tetragonal Ag2BaGeS4(100) on a cubic GeTe(110) substrate by ML-r²SCAN+rVV10 with HSE06 band edges -> hole barrier from Ag2BaGeS4 into GeTe -0.8 eV
monoclinic As2Te3(001) on an orthorhombic Ag2SO4(011) substrate by ML-r²SCAN+rVV10 with HSE06 band edges -> hole barrier from As2Te3 into Ag2SO4 1.3 eV
orthorhombic Sr3Sn2O7(100) on an AcInO3(110) [Pna2_1] substrate by ML-r²SCAN+rVV10 with HSE06 band edges -> hole barrier from Sr3Sn2O7 into AcInO3 -0.4 eV
rock-salt CdO(100) on a cubic Mg2Sn(110) substrate by ML-r²SCAN+rVV10 with HSE06 band edges -> hole barrier from CdO into Mg2Sn -2.1 eV
sillenite Bi12SiO20(110) on a monoclinic HfS3(001) substrate by ML-r²SCAN+rVV10 with HSE06 band edges -> hole barrier from Bi12SiO20 into HfS3 0.5 eV
tetragonal SrHCl(001) on an orthorhombic CaSc2O4(100) substrate by ML-r²SCAN+rVV10 with HSE06 band edges -> hole barrier from SrHCl into CaSc2O4 -0.8 eV
cubic CaSe(100) on an orthorhombic Rb2PtS2(013) substrate by ML-r²SCAN+rVV10 with HSE06 band edges -> hole barrier from CaSe into Rb2PtS2 -0.4 eV
monoclinic ZrSe3(001) on a hexagonal CdS(0001)A substrate by ML-r²SCAN+rVV10 with HSE06 band edges -> hole barrier from ZrSe3 into CdS 0.0 eV
rhombohedral ScCl3(0001) on a cubic GaSb(110) substrate by ML-r²SCAN+rVV10 with HSE06 band edges -> hole barrier from ScCl3 into GaSb -4.2 eV
Fm-3m AgCl(111) on Pn-3m SiC2N4(111) by ML-r²SCAN+rVV10 with HSE06 band edges -> hole barrier from AgCl into SiC2N4 0.5 eV
cubic SrTe(100) on a rhombohedral MoS2(0001) substrate by ML-r²SCAN+rVV10 with HSE06 band edges -> hole barrier from SrTe into MoS2 0.8 eV
cubic SrTiO3(110) on a hexagonal WSe2(0001) substrate by ML-r²SCAN+rVV10 with HSE06 band edges -> hole barrier from SrTiO3 into WSe2 -2.1 eV
cubic CsF(100) on a PtSe(100) [Fm-3m] substrate by ML-r²SCAN+rVV10 with HSE06 band edges -> hole barrier from CsF into PtSe -2.5 eV
orthorhombic PtGeSe(010) on a half-Heusler NbFeSb(100) substrate, lattice match 2 by ML-r²SCAN+rVV10 with HSE06 band edges -> hole barrier from PtGeSe into NbFeSb 0.3 eV
P-4m2 InGaP2(100) [zincblende (110)] on P63mc BeO(11-20) by ML-r²SCAN+rVV10 with HSE06 band edges -> hole barrier from InGaP2 into BeO 3.6 eV
rhombohedral LiCoO2(0001) on a monoclinic Ta2O5(100) substrate by ML-r²SCAN+rVV10 with HSE06 band edges -> hole barrier from LiCoO2 into Ta2O5 2.9 eV
orthorhombic Sc2Te3(001) on a cubic C(111) substrate by ML-r²SCAN+rVV10 with HSE06 band edges -> hole barrier from Sc2Te3 into C 1.5 eV
trigonal GeO2(10-11) on a cubic SrTe(100) substrate by ML-r²SCAN+rVV10 with HSE06 band edges -> hole barrier from GeO2 into SrTe -3.4 eV
cubic ZnS(110) on a rhombohedral MnTiO3(01-12) substrate by ML-r²SCAN+rVV10 with HSE06 band edges -> hole barrier from ZnS into MnTiO3 0.0 eV
I-42m Cu2ZnGeSe4(001) on I41/amd TiO2(101) by ML-r²SCAN+rVV10 with HSE06 band edges -> hole barrier from Cu2ZnGeSe4 into TiO2 3.1 eV
chalcopyrite MgGeP2(001) on a rhombohedral CaPtF6(01-12) substrate by ML-r²SCAN+rVV10 with HSE06 band edges -> hole barrier from MgGeP2 into CaPtF6 3.0 eV
rhombohedral RbErO2(0001) on a cubic C(111) substrate, lattice match 4 by ML-r²SCAN+rVV10 with HSE06 band edges (remark: 4f levels left out) -> hole barrier from RbErO2 into C 1.8 eV
cubic PbSe(111) on a tetragonal BaMoO4(101) substrate by ML-r²SCAN+rVV10 with HSE06 band edges -> hole barrier from PbSe into BaMoO4 3.8 eV
hexagonal K3Sb(0001) on a hexagonal SrTa4O11(11-20) substrate by ML-r²SCAN+rVV10 with HSE06 band edges -> hole barrier from K3Sb into SrTa4O11 3.5 eV